ML estimates for materials that may not exist

Formula & Symmetry & System & Theory & Remark & Result \\
\hline
GeSBrCl & Pna21 & Sb dopant on a Ge site & an ML model of the study of a defect (r2SCAN+rVV10, against HSE06's band edges) & further charges may be stable & ΔE_f of the defect at midgap under optimal growth conditions for its formation 1.40 eV \\
In0.125Al0.875As0.25P0.75/InxAl1−xP (x = 0.5) on a (001) GaAs substrate & - & - & ML-HSE06 + spin-orbit coupling & this method failed a lab check & valence band discontinuity ΔE_v (positive if higher in In0.125Al0.875As0.25P0.75) 0.02 eV \\
Mn2GeO4 & P-1 & - & ML-r2SCAN+U & - & hole effective mass 5.1 m_0 \\
Sr5Ta3N8 & R-3m & - & ML-r2SCAN+rVV10 & - & estimated VBM–CBM gap 0.00 eV \\